At the ML-r²SCAN level, the (01-11) surface of Re3CoSi4 [P31] shows an E<sub>surf</sub> of 2.43 J/m2.

According to ML-HSE, Na<sub>2</sub>In(SiO<sub>3</sub>)(PO<sub>4</sub>) [P2<sub>1</sub>/m] has an estimated energy gap of 5.35 eV.

At the ML-r2SCAN+rVV10 level, amorphous Bi<sub>0.78</sub>Si<sub>0.11</sub>As<sub>0.11</sub> (remark: a learned potential made the glass) shows a density ρ of 7.03 g/cc.

At the ML-PBE0 level, strontium yttrium oxide [Fd-3m] shows a ΔH<sub>f</sub> of -3.44 eV per atom.

At the ML model of the study of a defect (r2SCAN, against HSE06's band edges) level, a Pt atom occupying a Zr lattice site in zirconium(IV) nitride [Pnma] (remark: further charges may be stable) shows a defect formation energy for a midgap Fermi level, minimized over the allowed atomic chemical potentials of 4.64 eV.

At the ML-r²SCAN level, 4H-SiC(0001) contacted by MoRh<sub>3</sub> shows an interface energy E<sub>int</sub> of 0.22 J/m2.

According to ML-r2SCAN with HSE06 band edges, Sc3RuC4 on Si(001), with segregated Ir (remark: this method failed a lab check) has a Φ<sub>Bn</sub> of 0.34 eV.

According to ML-r2SCAN+rVV10, Al<sub>2</sub>TlGa<sub>2</sub>BS<sub>9</sub> [P3c1] has an estimated energy gap of 0.93 eV.

At the ML-r²SCAN level, crystalline Cu3Ti on amorphous Al2O3 (remark: a learned potential made the glass) shows an unrelaxed interfacial separation energy per unit area of 2.58 J/m2.

According to ML-r²SCAN, amorphous Ba<sub>0.72</sub>Zr<sub>0.28</sub>O<sub>x</sub> (remark: a learned potential made the glass) has an ε<sub>s</sub> of 17.4.

According to ML-r2SCAN+rVV10, Tl<sub>3</sub>V<sub>4</sub>BiO<sub>16</sub> [P2/c] has an effective mass of electrons of 1.89 mₑ.

At the ML-r2SCAN, quasi-harmonic to first order level, Zr<sub>2</sub>P [P4/nmm] shows an average linear CTE at 300 K (r2SCAN) of 7.6 ppm/K.

At the ML-r2SCAN+rVV10 level, RaMg3Cl8 [I4/mmm] shows an effective mass of electrons of 0.40 mₑ.

According to ML-RPBE, the (001) surface of Ni7Ga2O10 [P21/m] has a ΔE<sub>ads</sub>(CO) at the RPBE level of -0.57 eV.

According to ML-HSE06 with spin–orbit coupling, Mg<sub>0.375</sub>Cd<sub>0.125</sub>Zn<sub>0.5</sub>O/ZnO, (10−10) orientation, at the in-plane lattice constant of Cd<sub>0.125</sub>Zn<sub>0.875</sub>O (remark: this method failed a lab check) has a ΔE<sub>c</sub> (ZnO relative to Mg<sub>0.375</sub>Cd<sub>0.125</sub>Zn<sub>0.5</sub>O) of -0.19 eV.

According to ML-r²SCAN, the La<sub>2</sub>GeSi<sub>3</sub>(013) surface [Pmm2] has an E<sub>vac</sub> − E<sub>F</sub> of 3.60 eV.

At the ML-r2SCAN+rVV10 level, C<sub>2</sub>H<sub>5</sub>Cl [P2<sub>1</sub>/c] (at 300 K) shows a κ<sub>L</sub> (isotopically pure) of 1.48 W/m·K.

At the ML-r²SCAN level, V<sub>12</sub>Ge<sub>3</sub>S [Pmmm] shows a ħω_p of 2.68 eV.

At the ML-r2SCAN+U+rVV10 level, the (210) surface of FeTaNbO6 [P42nm] shows a valence band maximum below the vacuum level of 5.36 eV.

At the ML-HSE06 with spin–orbit coupling level, AlAsSb (18.75% Sb)/Sn, (110) orientation, at the in-plane lattice constant of Ge (remark: this method failed a lab check) shows a ΔE<sub>v</sub> (AlAs<sub>0.8125</sub>Sb<sub>0.1875</sub> relative to Sn) of -1.00 eV.

At the ML-r²SCAN level, aluminum in ruthenium at 550 K shows a ΔG<sub>seg</sub> at grain boundaries of -0.37 eV.

According to ML-r²SCAN, YPd<sub>4</sub>Pt [C2/m] has a shear modulus μ of 52 GPa.

At the ML-r2SCAN with HSE06 band edges level, GaAs(001) contacted by PdGa<sub>5</sub> (remark: this method failed a lab check) shows a Φ<sub>Bn</sub> of 0.73 eV.

At the ML-RPBE level, the YPdSb(111) surface [F-43m] shows a H adsorption energy (RPBE) of -0.33 eV.

At the ML-r²SCAN level, amorphous SiO2/HfO2 with an oxide layer of 75% Mg and 25% Li (remark: a learned potential made the glass; this method failed a lab check; the HfO2 is largely crystalline) shows a shift in threshold voltage of -0.532 V.

According to ML-r²SCAN, amorphous Ni41Cu23Ir8Si28 (remark: a learned potential made the glass) has an E<sub>form</sub> of -0.29 eV per atom.

According to ML-r²SCAN, a crystalline IrW/HfO<sub>2</sub> stack, with 7 interfacial O atoms per nm² (remark: a learned potential made the glass) has an unrelaxed interfacial separation energy per unit area of 2.47 J/m2.

At the ML-r2SCAN+rVV10 with HSE06 band edges level, P21/m V2O5(001) on I-42d ZnGeP2(110) shows a ΔE<sub>v</sub> (V<sub>2</sub>O<sub>5</sub> relative to ZnGeP<sub>2</sub>) of -2.21 eV.

According to ML-HSE, V<sub>2</sub>Ni<sub>9</sub>P<sub>10</sub>O<sub>38</sub> [P-1] has an optical permittivity ε<sub>opt</sub> of 3.21.

At the ML-DD-RSH-CAM level, O vacancy in Sr4Sb2O [I4/mmm] (remark: further charges may be stable) shows a transition level ε(1+/0) measured from the VBM of 1.45 eV.

At the ML-r2SCAN+rVV10 level, MoSbO5 [P-3] shows a ΔH<sub>f</sub> of -1.77 eV per atom.

At the ML-r2SCAN+rVV10 level, the 4H-structured SiC(10−10)/Ag(001) interface (remark: this method failed a lab check) shows a W<sub>sep</sub> of 2.10 J/m2.